triclinic Ba7Ti(YO3)6 (P-1) by ML-HSE06 → estimated minimum direct band gap 4.38 eV